# Surrogate-model predictions (not calculations)

According to ML-r²SCAN, Y3Fe14Si6B6 in R3m has an interband part of Im ε(ω) at a photon energy of 3 eV of 14.4. At the ML-r²SCAN level, Ca3Sn in Pm-3m shows an interband part of Im ε(ω) at a photon energy of 3 eV of 10.4. According to ML-r²SCAN, Au4Al6Sc15C5 in Pmc21 has an interband part of Im ε(ω) at a photon energy of 3 eV of 11.4. At the ML-r²SCAN level, Au4Mn5Zn in P4/mmm shows an interband part of Im ε(ω) at a photon energy of 3 eV of 11.2. At the ML-r2SCAN+rVV10 level, La2Sb2BaO in P4mm shows an interband part of Im ε(ω) at a photon energy of 3 eV of 9.1. According to ML-r²SCAN, Au5Ru3 in Cmcm has an interband part of Im ε(ω) at a photon energy of 3 eV of 14.6. According to ML-r²SCAN, Bi2Ru2Zn in P4/mbm has an interband part of Im ε(ω) at a photon energy of 3 eV of 16.8. According to ML-r²SCAN, LaMg2GaRh in I4mm has an interband part of Im ε(ω) at a photon energy of 3 eV of 10.4.